Learned estimates of DFT results for possibly hypothetical materials (not calculations)

Within ML-r2SCAN with hybrid band edges, the a-B₀.₅Ti₀.₅O₁.₀₇N₀.₄₆/GaN heterojunction (remark: a learned potential made the glass; this method failed a lab check) is found to have an electron barrier height of 1.0 eV.